Predictions of a model fitted to DFT for real and hypothetical materials (not first-principles results):

Tl3ScPu2Te6 (space group C2/m)
functional: ML-r2SCAN+rVV10
electron band mass: 11 mₑ